A fitted model's guesses for possibly hypothetical materials.

(061)-oriented Th2Zn2Si surface (Cmmm, orthorhombic); ML-r2SCAN; work function: 3.5 eV
(001)-oriented As2Se surface (Pmmn, orthorhombic); ML-r2SCAN; work function: 4.8 eV
(001)-oriented Ba2Bi surface (I4/mmm, tetragonal); ML-r2SCAN; work function: 1.8 eV
Y2Au2Ga (C2/c), (11-1) surface; ML-r2SCAN; work function: 3.4 eV
(10-12)-oriented D88 pentamolybdenum trisilicide surface; ML-r2SCAN; work function: 4.5 eV
(11-22)-oriented NbAu2 surface (P6/mmm, hexagonal); ML-r2SCAN; work function: 4.6 eV
(0001)-oriented Cr2CH surface (P-3m1, trigonal); ML-r2SCAN; work function: 4.7 eV
(100)-oriented Sc3CoC4 surface (Immm, orthorhombic); ML-r2SCAN; work function: 3.6 eV
(110)-oriented SrAuSi surface (P213, cubic); ML-r2SCAN; work function: 2.5 eV
MnAl3 (Pm-3m), (221) surface; ML-r2SCAN; work function: 4.3 eV
ScWAs3 (Pmn21), (121) surface; ML-r2SCAN+rVV10; work function: 4.6 eV
V6FeRu (Pm-3), (111) surface; ML-r2SCAN+rVV10; work function: 4.0 eV